ML-r2SCAN+rVV10 predicts that a film of cubic ZnSe(110) on tetragonal SrS2(112) (remark: this method failed a lab check) has a work of separation of 0.7 J/m2.
ML-r2SCAN+rVV10 gives Cu4Sm2CdZnO12 [R-3m, No. 166] a K0 of 180 GPa.
ML-DFT-r2SCAN predicts that a neutral Se-site vacancy (V_Se) in Si3Se4 [C2/m, No. 12] (Se-rich) has a ΔEf of 1.6 eV.
ML-DFT-r2SCAN predicts that amorphous Al59Nb41 (at.%) (remark: a learned potential made the glass; the modulus is about 15% above a fully relaxed glass's) has a Young's modulus of 147 GPa.
ML-r2SCAN+rVV10 with HSE06 band edges gives trigonal NiTe2(0001)/zircon-type CaCrO4(110) (remark: this method failed a lab check) a Schottky barrier height for electrons of 0.3 eV.
ML-DFT-r2SCAN gives Cu2FeAlSe4 [I-42m] (at 300 K) a κL (isotopically pure) of 7 W/m·K.
ML-r2SCAN+rVV10 with HSE06 band edges gives monolayer WSSe (S side down) on Ir(111) (remark: this method failed a lab check) a Schottky barrier height for electrons of 0.8 eV.
ML-r2SCAN+rVV10 predicts that amorphous HfO2–Sc2O3 (79.5 mol% HfO2, 20.5 mol% Sc2O3) (remark: a learned potential made the glass) has a density of 7.8 g/cc.
ML-r2SCAN+rVV10 predicts that the (10-1) surface plane of NiGaF7 [P21/c, No. 14] has a valence band maximum below the vacuum level of 9.6 eV.
ML-r2SCAN+rVV10 gives bilayer TeS2 (remark: this method failed a lab check) a work of separation of 0.28 J/m2.
ML-HSE06+SOC predicts that the In0.5625Al0.4375As0.375Sb0.625/InAs heterojunction, strained to InP (001) (remark: this method failed a lab check) has a valence band offset of In0.5625Al0.4375As0.375Sb0.625 with respect to InAs of 0.4 eV.
ML-r2SCAN+rVV10 predicts that Sr5Tl2Zn3In2Hg2 [P3m1, No. 156] has a heat of formation of -0.5 eV atom⁻¹.
ML-r2SCAN+rVV10 gives the (100) surface plane of BWO [P42/mnm, No. 136] an E_surf of 0.6 J/m2.
ML-DFT-r2SCAN gives a neutral Ti vacancy in K4TiO4 [P-421c] (Ti-rich) a ΔEf of 13.0 eV.
an ML model of a dielectric-dependent hybrid+SOC predicts that the PbSnO3/YInO3 heterojunction, strained to SrTiO3 (001) (remark: this method failed a lab check) has a valence band offset of PbSnO3 with respect to YInO3 of 0.4 eV.
ML-DFT-r2SCAN predicts that the (0001) surface plane of Ba3P2S6 [R-3c, No. 167] has a valence band maximum below the vacuum level of 4.8 eV.